ML estimates (not simulated directly)

Within ML-r2SCAN, Sb$_{4}$AsSe$_{7}$ (P-3m1, trigonal) is found to have a Q$_{LSP}$ (−ε′/ε″) at 633 nm of 0.00.
CsBaAu$_{2}$Sb$_{2}$ (P-3m1, trigonal) was studied in ML-r2SCAN, where its Q$_{LSP}$ (−ε′/ε″) at 633 nm equals 0.02.